ML estimates for possibly hypothetical materials (not first-principles results)

[ML-DFT-r2SCAN] cubic Ga6Ni16Mg7 (Fm-3m): plasmonic quality factor −ε_1/ε_2 at 633 nm = 0.65
[ML-DFT-r2SCAN] trigonal CrAg3Ga7 (P3m1): plasmonic quality factor −ε_1/ε_2 at 633 nm = 0.51
[ML-DFT-r2SCAN] tetragonal Zn5Os (P4/mmm): plasmonic quality factor −ε_1/ε_2 at 633 nm = 0.11
[ML-DFT-r2SCAN] tetragonal SrAg3 (I4/mmm): plasmonic quality factor −ε_1/ε_2 at 633 nm = 1.17
[ML-DFT-r2SCAN] Ba2Mg8Si2GeAu3 (P1): plasmonic quality factor −ε_1/ε_2 at 633 nm = 0.01
[ML-DFT-r2SCAN] cubic Ba2AgBiO6 (Fm-3m): plasmonic quality factor −ε_1/ε_2 at 633 nm = 0.40
[ML-DFT-r2SCAN] monoclinic SrLa6Sc2Sb4S5 (Cm): plasmonic quality factor −ε_1/ε_2 at 633 nm = 0.00
[ML-DFT-r2SCAN] orthorhombic Ca4Ni3In (Pmmm): plasmonic quality factor −ε_1/ε_2 at 633 nm = 0.55
[ML-DFT-r2SCAN] orthorhombic Sr3Au2Zn9 (Immm): plasmonic quality factor −ε_1/ε_2 at 633 nm = 0.73
[ML-DFT-r2SCAN] tetragonal Y4FeCoIr6 (P-4m2): plasmonic quality factor −ε_1/ε_2 at 633 nm = 0.12
[ML-DFT-r2SCAN] cubic LaCr2Pd20 (Fd-3m): plasmonic quality factor −ε_1/ε_2 at 633 nm = 0.47
[ML-DFT-r2SCAN] monoclinic Ba3Al2Si6Rh3C4 (C2/m): plasmonic quality factor −ε_1/ε_2 at 633 nm = 0.02